These calculated values have been blurred a little, so none is exact

approximate r²SCAN predicts that interstitial As diffusion in zinc-blende boron nitride (-1 charge state) has an E_m (3D) of 6.13 eV.
approximate r²SCAN gives interstitial F diffusion in rhombohedral lithium metatantalate (+1 charge state) (remark: The r2SCAN search in 80 sites also met a path whose top is at only about 2.2 eV; At the highest saddle the closed shell isn't the lowest electronic state) an E_m (3D) of 2.51 eV.
approximate r²SCAN predicts that interstitial Na diffusion in cuprite red copper oxide (+1 charge state) has an E_m (3D) of 0.17 eV.
approximate HSE06 predicts that interstitial Br diffusion in θ-aluminum(III) oxide (-1 charge state) (remark: In r2SCAN a form with the displaced host atom further from the guest, or the host further rearranged, lies up to 0.5 eV below the lowest compact form) has a migration energy (E_m) parallel to [0 1 0] of 1.4 eV.
approximate r²SCAN gives interstitial Hf diffusion in cadmium(II) telluride (CdTe) (+4 charge state) an E_m (3D) of 1.92 eV.
approximate r²SCAN predicts that interstitial S diffusion in polar orthorhombic hafnium(IV) oxide (-2 charge state) has a migration energy (E_m) parallel to [0 0 1] of 1.24 eV.
approximate r²SCAN gives diffusion of the Ta(Ag)-V(Ag) complex in metallic silver (Ag) (remark: The lowest form has the vacancy as far from the guest as the definition allows, so they may repel, and be kept together only by the definition) an E_m (3D) of 1.1 eV.
approximate r²SCAN predicts that diffusion of the Mg(Ti)-V(Ti) complex in C54 titanium disilicide (remark: 2 of the search's elastic bands or relaxations gave no result, which could hide a lower path) has an E_m (3D) of 4.24 eV.
approximate HSE06 gives interstitial Ga diffusion in elemental silicon (Si) (+1 charge state) an E_m (3D) of 1.73 eV.
approximate r²SCAN predicts that interstitial Ge diffusion in wurtzite beryllium monoxide (neutral) has a migration energy in the (0 0 1) plane of 0.61 eV.
approximate r²SCAN predicts that diffusion of the Mn(Zr)-V(Zr) complex in rock-salt zirconium(III) nitride (remark: The lowest form has the vacancy as far from the guest as the definition allows, so they may repel, and be kept together only by the definition) has an E_m (3D) of 3.2 eV.
approximate r²SCAN predicts that Br migration by the interstitial mechanism in SiC in P63mc (4H, charge -1) has a migration energy in the (0 0 1) plane of 1.58 eV.
approximate HSE06 gives Fe migration by the interstitial mechanism in MgO in Fm-3m (rock-salt, charge 0, unpaired electrons: 2) an E_m (3D) of 0.13 eV.
approximate r²SCAN predicts that N migration by the vacancy mechanism in InP in F-43m (zinc-blende, on P's site, paired with a vacancy of P, charge -1) has an E_m (3D) of 2.47 eV.
approximate r²SCAN gives diffusion of the Mg(In)-V(In) complex in bixbyite diindium trioxide (-4 charge state) (remark: The guest and the vacancy have formal charges of one sign, so they may repel, and be kept together only by the definition) an E_m (3D) of 2.09 eV.
approximate HSE06 predicts that diffusion of the F(O)-V(O) complex in bixbyite yttrium sesquioxide (+3 charge state) (remark: The guest and the vacancy have formal charges of one sign, so they may repel, and be kept together only by the definition) has an E_m (3D) of 0.86 eV.